orthorhombic calcium pyroborate(001) (P2_12_12_1) (from the bulk band edges) was studied in ML-HSE06 hybrid DFT, where its VBM depth below vacuum equals 7.10 eV. a GaAs0.25Sb0.75/Zn0.4375Cd0.5625S0.3125Te0.6875 heterostructure, coherently strained to (001)-oriented InAs was studied in ML-HSE06 with spin–orbit coupling (remark: this method failed a lab check), where its conduction band step from GaAs0.25Sb0.75 to Zn0.4375Cd0.5625S0.3125Te0.6875 equals 0.14 eV.